Rough figures, taken from calculations and perturbed at random

Compound, Symmetry, System, Functional, Remark, Result
CuAu-I ordered InGaAs2, -, "Be on Ga's site next to Si on In's site, an ordered alloy", approximate HSE06, -, complex binding energy with E_F at the valence band's top 0.23 eV
anatase TiO2, -, yttrium replacing a titanium atom beside a Nb_Ti substitution, approximate HSE06, -, defect-pair binding energy for Nb_Ti(+1) + Y_Ti(-1) → Nb_Ti–Y_Ti(0) 0.31 eV
monoclinic HfO2, -, S_O-Cu_i complex, approximate HSE06, a level of S_O–Cu_i may be missing, binding energy (attraction positive) for S_O(+2) + Cu_i(+2) → S_O–Cu_i(+4) -0.58 eV
c-BN, -, Be_B-V_N pair, approximate HSE06, v_N can rearrange into a lower defect, association energy for Be_B(-1) + v_N(0) → Be_B–v_N(-1) 0.4 eV
wurtzite ZnO, P63mc, substitutional Ga on the Zn site adjacent to a single Ag atom replacing Zn, approximate HSE06, -, pair binding energy for a Fermi level at the conduction band's bottom 0.13 eV
diamond cubic Si, Fd-3m, single S atom replacing Si in the first coordination shell of Sb at a site normally held by Si, approximate HSE06, -, binding energy for all-neutral constituents 1.13 eV
wurtzite GaN, -, complex of substitutional C on the Ga site and Cd occupying one Ga site at nearest-neighbour separation, approximate HSE06, -, binding energy (positive if they attract) (C_Ga(+1) + Cd_Ga(-1) → C_Ga–Cd_Ga(0)) 0.64 eV
β-Ga2O3, -, complex of N at a site normally held by O and a vacancy left by a missing O atom at nearest-neighbour separation, approximate HSE06, -, E_B (neutral) 0.06 eV
C, Fd-3m, nearest-neighbor pair of Ge on the C site and a B_C substitution, approximate HSE06, -, binding energy with pair and constituents neutral 0.6 eV
germanium, -, Sn on Ge's site next to interstitial H, approximate HSE06, -, complex binding energy for total charge +1 0.04 eV
β-Si3N4, P63/m, nearest-neighbor pair of P replacing a Si atom and C on the Si site, approximate HSE06, -, binding energy (positive if they attract) (C_Si(0) + P_Si(-1) → C_Si–P_Si(-1)) 1.79 eV
B3 AlAs, -, Be on Al's site next to Si on Al's site, approximate HSE06, -, binding energy for all-neutral constituents 1.89 eV
4H-SiC, -, 1NN complex of a single C interstitial with the C_i defect, approximate HSE06, -, binding energy (positive if they attract) (Fermi level at the valence band's top) 1.36 eV
zircon (ZrSiO4), -, V_O-V_Si complex, approximate HSE06, v_O–v_Si can rearrange into a lower defect; v_Si(0) can rearrange into a lower defect; the host may rearrange around v_Si(0); v_Si can rearrange into a lower defect, charge-neutral pair binding energy 5.72 eV
α-Al2O3, R-3c, C on O's site next to Zr on Al's site, approximate HSE06, C_O–Zr_Al(-3) has rearranged away from the named sites; the host may rearrange around C_O–Zr_Al(-3), fixed-charge binding energy (q = -3) 0.18 eV
bixbyite In2O3, Ia-3, C atom occupying an O site next to W on the In site, approximate HSE06, a level of C_O–W_In may be missing, binding energy (positive if they attract) (C_O(+2) + W_In(+3) + 2 e⁻ → C_O–W_In(+3)) 1.74 eV